Estimates for ideal, clean interfaces

ML-predicted r2SCAN+rVV10 predicts that Ti₂AlC (0001) [P6₃/mmc]/TaSe₃ (101̄) [P2₁/m] has a work of separation of 2.71 J/m².
ML-predicted r2SCAN+rVV10 predicts that TiAlN₂ (001) [P4/mmm] [rock salt (100)]/Fe₃Si (111) [Fm3̄m] has a work of separation of 3.56 J/m².
ML-predicted r2SCAN+rVV10 predicts that ZnP₂ (001) [P4₃2₁2]/BN (100) [F4̄3m] has a work of separation of 1.38 J/m².
ML-predicted r2SCAN+rVV10 gives C2/m Pt3Si(11-1) on Fm-3m NaF(100) (remark: this method failed a lab check: work of separation) a work of separation of 0.46 J/m².